Estimates for ideal, clean interfaces

Q: What does ML-estimated r2SCAN+rVV10 give for a cubic YPt3 (110)/zircon-type CaCrO4 (101) stack (remark: this method failed a lab check: work of separation)?
A: The work of separation is 1.9 J/m².

Q: What does ML-estimated r2SCAN+rVV10 give for a B2 ThTe (110)/cubic ZrRh3 (110) stack?
A: The work of separation is 4.5 J/m².

Q: What does ML-estimated r2SCAN+rVV10 give for a hexagonal WC (10-10)/tetragonal XeF2 (101) stack (remark: this method failed a lab check: work of separation)?
A: The work of separation is 0.5 J/m².

Q: What does ML-estimated r2SCAN+rVV10 give for a L12 NbRh3 (111)/tetragonal CuBSe2 (103) stack (remark: this method failed a lab check: work of separation)?
A: The work of separation is 1.9 J/m².

Q: What does ML-estimated r2SCAN+rVV10 give for a tetragonal Pb2ZrTiO6 (100) [perovskite (110)]/tetragonal InGaP2 (100) [zincblende (110)] stack?
A: The work of separation is 1.1 J/m².

Q: What does ML-estimated r2SCAN+rVV10 give for a cubic HfC (100)/rutile-type IrO2 (100) stack?
A: The work of separation is 2.6 J/m².

Task: estimate the ML-estimated r2SCAN+rVV10 result for a tetragonal CoSn2 (101)/delafossite PtCoO2 (01-12) stack.
Answer: work of separation 1.8 J/m²

Task: estimate the ML-estimated r2SCAN+rVV10 result for a tetragonal Zr5Te4 (100)/cubic AlAs (100) stack (remark: this method failed a lab check: work of separation).
Answer: work of separation 1.2 J/m²

Task: estimate the ML-estimated r2SCAN+rVV10 result for a cubic LaZn (111)/hexagonal Na3Sb (10-10) stack (remark: this method failed a lab check: work of separation).
Answer: work of separation 0.9 J/m²

Task: estimate the ML-estimated r2SCAN+rVV10 result for Fd-3m LaNi2(100) on C2/c LuNbO4(010) (remark: this method failed a lab check: work of separation).
Answer: work of separation 1.4 J/m²

Task: estimate the ML-estimated r2SCAN+rVV10 result for a face-centered cubic Pd (100)/tetragonal LiOH (001) stack (remark: this method failed a lab check: work of separation).
Answer: work of separation 0.5 J/m²

Q: What does ML-estimated r2SCAN+rVV10 give for Pm-3m BaMoO3(111) on Fm-3m LiI(100) (remark: this method failed a lab check: work of separation)?
A: The work of separation is 0.5 J/m².

Task: estimate the ML-estimated r2SCAN+rVV10 result for an orthorhombic Fe3C (010)/face-centered cubic Rh (110) stack.
Answer: work of separation 5.1 J/m²

Q: What does ML-estimated r2SCAN+rVV10 give for a TiAl3-type NbGa3 (101)/tetragonal Mo5Si3 (101) stack?
A: The work of separation is 3.9 J/m².

Task: estimate the ML-estimated r2SCAN+rVV10 result for Fm-3m Ir(110) on I4/mmm MoSi2(001).
Answer: work of separation 5 J/m²

Task: estimate the ML-estimated r2SCAN+rVV10 result for a NaCl-type InTe (100)/tetragonal HfSiS (001) stack.
Answer: work of separation 0.3 J/m²

Q: What does ML-estimated r2SCAN+rVV10 give for an A15 Nb3Te (100)/L12 Ni3Si (100) stack?
A: The work of separation is 4.3 J/m².

Task: estimate the ML-estimated r2SCAN+rVV10 result for a body-centered cubic Na (110)/hexagonal VB2 (10-12) stack.
Answer: work of separation 1.6 J/m²

Task: estimate the ML-estimated r2SCAN+rVV10 result for an orthorhombic ZrTe5 (010)/rhombohedral RbTmO2 (0001) stack (remark: this method failed a lab check: work of separation).
Answer: work of separation 0.3 J/m²

Task: estimate the ML-estimated r2SCAN+rVV10 result for Sr(001) on TiAl-ended Ti3AlC(001) (antiperovskite structure) (remark: this method has passed no lab check, and failed one on pairs that react).
Answer: work of separation 1.3 J/m²

Q: What does ML-estimated r2SCAN+rVV10 give for Cmcm SrSn(111) on Fd-3m C(100) (remark: this method failed a lab check: work of separation)?
A: The work of separation is 2.2 J/m².

Task: estimate the ML-estimated r2SCAN+rVV10 result for a cubic HfRu (110)/hexagonal Zr (0001) stack.
Answer: work of separation 4.1 J/m²

Task: estimate the ML-estimated r2SCAN+rVV10 result for P42/mnm TaO2(110) on P63/mmc Li3As(0001) (remark: this method failed a lab check: work of separation).
Answer: work of separation 1 J/m²

Q: What does ML-estimated r2SCAN+rVV10 give for Im-3m Fe(100) on P-4m2 AlInAs2(112) [zincblende (110)] (remark: this method failed a lab check: work of separation)?
A: The work of separation is 2.4 J/m².

Task: estimate the ML-estimated r2SCAN+rVV10 result for a monoclinic As2Se3 (010)/cubic BaSnO3 (110) stack.
Answer: work of separation 0.6 J/m²

Q: What does ML-estimated r2SCAN+rVV10 give for Fm-3m LaMg3(100) on Fd-3m La2Sn2O7(100) (remark: this method failed a lab check: work of separation)?
A: The work of separation is 3.8 J/m².

Task: estimate the ML-estimated r2SCAN+rVV10 result for a triclinic CaGe2O5 (010)/rhombohedral KErS2 (0001) stack.
Answer: work of separation 0.4 J/m²

Task: estimate the ML-estimated r2SCAN+rVV10 result for TiN(001) on Si-ended CoSi(111) (FeSi structure) (remark: this method has passed no lab check, and failed one on pairs that react).
Answer: work of separation 1.9 J/m²

Q: What does ML-estimated r2SCAN+rVV10 give for a hexagonal MoP (10-10)/hexagonal YCuO2 (10-10) stack (remark: this method failed a lab check: work of separation)?
A: The work of separation is 0.9 J/m².

Q: What does ML-estimated r2SCAN+rVV10 give for the LiYF4 (101) (scheelite structure)–La (111) interface (remark: this method failed a lab check: a work of adhesion's change between two substrates)?
A: The work of separation is 0.7 J/m².

Task: estimate the ML-estimated r2SCAN+rVV10 result for the Ta2Si (101) (CuAl2 structure)–TiN (001) interface (remark: this method has passed no lab check, and failed one on pairs that react).
Answer: work of separation 3 J/m²

Q: What does ML-estimated r2SCAN+rVV10 give for a TiSi2 (010) [Fddd]/cubic SrF2 (111) stack (remark: this method failed a lab check: work of separation)?
A: The work of separation is 0.6 J/m².